About these data: all values are estimated by a machine-learned model of the named method and are neither calculated nor measured. Some random noise has been added.

With the ML-estimated hybrid DFT (HSE06) functional, the Eb for neutral pair from neutral constituents (positive = bound) for a defect pair of the Ti interstitial and the Ti interstitial in Ge works out to 1.61 eV.
Result for the ruthenium–manganese complex ($\mathrm{Ru_{i}}$–$\mathrm{Mn_{i}}$) in zinc blende Si$_{0.5}$Ge$_{0.5}$ (F$\bar{4}$3m, #216, compositionally ordered alloy), ML-estimated hybrid DFT (HSE06) level, E$_b$ (neutral defects, positive if bound): 1.3 eV.
The entry for a defect pair of a Sn atom occupying a Zr lattice site and a Ga atom occupying a Si lattice site in tetragonal zirconium silicate (ZrSiO$_4$) (I4$_1$/amd) records the ML-estimated hybrid DFT (HSE06) complex binding energy (positive means attraction) for neutral pair from neutral constituents as 0.8 eV.
With ML-estimated hybrid DFT (HSE06), the E_bind (neutral defects, isolated defects minus complex) for Bi on a lattice site adjacent to Se on a lattice site in diamond-cubic Ge (Fd-3m) is 0.9 eV.
Note that the ML-estimated DFT (r2SCAN) relaxed separation work for RuAl(110)/In₂O₃(110) (bixbyite structure) with Cr at a coverage of 0.67 ML between film and substrate (remark: not checked against measurements) is about 3.09 J m⁻².
The ML-estimated hybrid DFT (HSE06) pair binding energy (positive if bound) for neutral pair from neutral constituents for Ni on Ge's site next to Te on Ge's site in diamond-cubic Ge (Fd-3m) is about 2.0 eV.
ML-estimated DFT (r2SCAN) | PtIn₂ (relaxed from COD 9009697) on Ge(001) with a single In atom replacing Ge at the interface (remark: an idealized interface) | dopant segregation energy (best interface site relative to the semiconductor interior, negative if the interface is preferred) | -0.6 eV
Q: What is the ML-estimated r²SCAN+rVV10 relaxed separation energy per unit area for the Cu₃Au(111)/MgO(001) (rock salt structure) interface with 6.8 S atoms per square nanometre (remark: this method failed a lab check: a work of adhesion's change between two substrates)? A: 0.6 J m⁻².
With exchange and correlation described by ML-estimated hybrid DFT (HSE06), the complex binding energy (positive = bound) for neutral defects for Sb on O's site next to interstitial Ti in tetragonal SrTiO3 (I4/mcm) is 3.25 eV.
